A fitted model's guesses for known or invented materials (not simulated directly)

ML-r²SCAN predicts that Ta<sub>5</sub>WFe<sub>4</sub> (space group P4/mmm) has a bulk modulus K of 216 GPa.
ML-r²SCAN+U predicts that Zr and Ti on each other's sites in ordered Zr<sub>0.5</sub>Ti<sub>0.5</sub>O<sub>2</sub> (space group P2<sub>1</sub>/c) (charge: 0) has a formation energy of a close antisite pair of -0.15 eV.
ML-r²SCAN predicts that the (100) surface of Sr3Al2N4 (space group P21/c) (from the bulk band edges) has an ionisation energy of 2.23 eV.
ML-r²SCAN predicts that amorphous La52Si38Y10 oxynitride with 21% N (remark: a learned potential made the glass) has an E<sub>form</sub> of -3.02 eV/atom.
ML-r²SCAN+rVV10 with HSE06 band edges gives monolayer GaS on VN(100) (remark: this method failed a lab check) an electron barrier height of 0.40 eV.
ML-r²SCAN gives Cs<sub>24</sub>Rb<sub>4</sub>Se<sub>3</sub>O (space group C2/c) a bulk modulus K of 8.0 GPa.
ML-r²SCAN predicts that PtBi<sub>2</sub> (space group Pa-3) has a modulus of rigidity (G) of 35.0 GPa.
ML-HSE predicts that NbGe<sub>2</sub>SbAs<sub>2</sub>O<sub>13</sub> (space group P-1) has an ε<sub>∞</sub> of 3.85.
ML-r²SCAN with hybrid band edges gives amorphous Sc<sub>0.7</sub>Sr<sub>0.3</sub>O<sub>2.35</sub> on monolayer MoS<sub>2</sub> (remark: a learned potential made the glass; this method failed a lab check) a ΔE<sub>c</sub> (Sc<sub>0.7</sub>Sr<sub>0.3</sub>O<sub>2.35</sub> minus MoS<sub>2</sub>) of 3.02 eV.
ML-HSE gives KAsBrF<sub>3</sub> (space group P-1) a predicted bandgap of 5.27 eV.
ML-r²SCAN predicts that CaMo2As2 (space group P-6m2) has a ΔH<sub>f</sub> of -0.56 eV/atom.
ML-r²SCAN+rVV10 with HSE06 band edges gives SrSi<sub>6</sub>N<sub>8</sub>(010) (Imm2) with a Pt<sub>2</sub>Si(101) (I4/mmm) overlayer (remark: this method failed a lab check) an electron barrier height of 2.92 eV.
ML-r²SCAN predicts that Ni3Ge on BeTe(110) has an interface energy per unit area of 1.35 J/m2.
ML-r²SCAN predicts that La3Pd2Au (space group R-3c) has a ΔH<sub>f</sub> of -0.78 eV/atom.
ML-r²SCAN+rVV10 gives melt-quenched amorphous boron-selenium (7 at.% B and 93 at.% Se) (remark: a learned potential made the glass) a dens. of 4.07 g cm⁻³.
ML-r²SCAN gives the (10-10) surface of La<sub>2</sub>Bi<sub>2</sub>SbPt (space group P6<sub>3</sub>mc) a work function Φ of 3.71 eV.
ML-r²SCAN predicts that Hf<sub>4</sub>Ti<sub>13</sub>S<sub>25</sub>N<sub>2</sub> (space group Cmcm) has a predicted bandgap of 0.00 eV.
ML-r²SCAN predicts that SrAg<sub>3</sub>F<sub>6</sub> (space group P2<sub>1</sub>/c) has a predicted bandgap of 0.45 eV.
ML-LDA predicts that MnNiIn (space group P-62m) has a modulus of rigidity (G) of 48.0 GPa.
ML-r²SCAN+rVV10 gives amorphous Te50Ba27Se23 (remark: a learned potential made the glass) a dens. of 5.41 g cm⁻³.
ML-r²SCAN predicts that a PdIn/AlP(001) Schottky junction has an interface energy per unit area of 0.97 J/m2.
ML-r²SCAN predicts that AuPa$_3$Te (space group Cmcm, #63) has a ρ(300 K) of 84 μΩ-cm.
ML-HSE06 + SOC predicts that the In<sub>0.1875</sub>Al<sub>0.125</sub>Ga<sub>0.6875</sub>N/In<sub>0.0625</sub>Al<sub>0.875</sub>Ga<sub>0.0625</sub>N heterojunction (substrate: GaN(0001)) (remark: this method failed a lab check) has a valence-band edge of In<sub>0.1875</sub>Al<sub>0.125</sub>Ga<sub>0.6875</sub>N above that of In<sub>0.0625</sub>Al<sub>0.875</sub>Ga<sub>0.0625</sub>N of 0.62 eV.
ML-r²SCAN gives Bi<sub>29</sub>Se (space group I-4) a modulus of rigidity (G) of 9.9 GPa.